Neural-network predictions for real and hypothetical materials (not calculations).

ML-r²SCAN+rVV10 with HSE06 band edges run on copper niobium sulfide (100) (P-43m) covered by yttrium monoselenide (100) (Fm-3m) (remark: this method failed a lab check) finished: n-type barrier height = 0.4 eV
ML-r2SCAN meta-GGA run on ZrTi2V (Cmmm), Ti and Zr on each other's sites, charge: 0 finished: site-exchange energy for two neighboring atoms = 0.0 eV
ML-HSE06+SOC run on GaSb0.5625As0.4375/Al0.375In0.625As, pseudomorphic on InP(001) (remark: this method failed a lab check) finished: hole barrier from the first layer into the second layer = 0.6 eV
ML-r²SCAN+rVV10 run on amorphous Co59Ti25Hf8Zn8 oxide (remark: a learned potential made the glass) finished: per-atom formation energy = -2.4 eV per atom
ML-HSE06 hybrid DFT run on BeGdKF6 (No. 11) finished: clamped-ion dielectric permittivity ε(∞) = 2.1
ML-r²SCAN+rVV10 run on amorphous N25C53Si22 at 2.783 g/cm³ (remark: a learned potential made the glass) finished: per-atom formation energy = -0.1 eV per atom
ML-r²SCAN+rVV10 with HSE06 band edges run on AlGaAs2(100) (P-4m2) [zincblende (110)] covered by magnesium(0001) (P6_3/mmc) (remark: this method failed a lab check) finished: n-type barrier height = 0.8 eV
ML-RPBE run on Re4PtAu3 (No. 11), (012) slab finished: ΔE_CO* (RPBE) = -1.4 eV
ML-r²SCAN+rVV10 run on Bi (R-3m), dilute Zr solute finished: ΔH_sol (elemental solute reference) = 0.8 eV
ML-r2SCAN meta-GGA run on Co9Al2Sc (No. 140) finished: shear modulus G = 57 GPa
ML-r2SCAN meta-GGA run on ZnNdCsTe3 (No. 63) finished: E_form = -1.3 eV per atom
ML-HSE06 hybrid DFT run on Se2H2O4Pb (No. 19) finished: clamped-ion dielectric permittivity ε(∞) = 3.9
ML-r2SCAN meta-GGA run on largely disordered HfPt/a-ZrO2 gate stack (remark: a learned potential made the glass) finished: unrelaxed interfacial separation energy per unit area = 4.5 J/m2
ML-DFT (PBEsol) run on W5Ge3 (No. 140) finished: shear modulus G = 99 GPa
ML-r²SCAN with hybrid band edges run on a-PO1.52N0.65/germanium interface (remark: a learned potential made the glass; this method failed a lab check) finished: electron barrier from the semiconductor into the insulator = 4.4 eV
ML-r2SCAN meta-GGA run on Cs2Ba2Pa2SeO11 (Pnma) (remark: without LO-TO splitting) finished: highest optical phonon frequency at Γ = 799 1/cm
ML-r²SCAN+U run on VNbGaO6 (No. 102) finished: estimated VBM–CBM gap = 1.5 eV
ML-r²SCAN with HSE06's shift run on melt-quenched amorphous B0.47Hf0.34Pb0.19O1.575 (remark: a learned potential made the glass; this method failed a lab check) finished: estimated E_Tauc = 4.6 eV
ML-HSE06 hybrid DFT run on ordered K1.5Na0.5ScF6 (No. 12) finished: estimated VBM–CBM gap = 3.8 eV
ML-r2SCAN meta-GGA run on YRhO3 (Pnma) (remark: without LO-TO splitting) finished: highest optical phonon frequency at Γ = 622 1/cm
ML-HSE06 hybrid DFT run on P2WO8 (No. 8), Te_O center (remark: further charges may be stable) finished: acceptor ionization energy (−/0) = 3.2 eV
ML-r²SCAN+rVV10 with HSE06 band edges run on film of K2PtS2(013) (Immm) on tin dioxide (101) (P4_2/mnm), fit 2 finished: hole barrier from the film into the substrate = 2.3 eV
ML-r2SCAN meta-GGA run on Al5P3Se3 (Pmm2) finished: ε(0) = 9
ML-r²SCAN+rVV10 run on BSb (P63mc), temperature: 300 finished: κ_L (avg., isotopically pure, 300 K, r2SCAN-BTE) = 228 W m⁻¹ K⁻¹